Surrogate-model predictions

3C-SiC (F-43m), nearest-neighbour pair of S on the C sublattice and the N-on-C substitution; surrogate HSE06 (remark: shallow levels aren't counted); +3/+2 level, VBM-referenced 1.77 eV